ordered Cd₀.₂Zn₀.₈Te₀.₈Se₀.₂ [Imm2] / ML-r²SCAN+rVV10 and r²SCAN / Frohlich constant for electrons: 0.280
ordered Al₁.₅Ga₀.₅Zn₀.₇₅Cd₀.₂₅S₄ [Pc] / ML-r²SCANh / total magnetic moment per atom: 0.000 μB/atom
ScVNi₆ [Pmm2] / ML-r2SCAN / hyperbolic spectral bandwidth Δ(ħω): 0.000 eV
Ti₅Pt₄Mg [P4/nmm] / ML-r2SCAN / density of electronic states at εF: 0.623 per eV per atom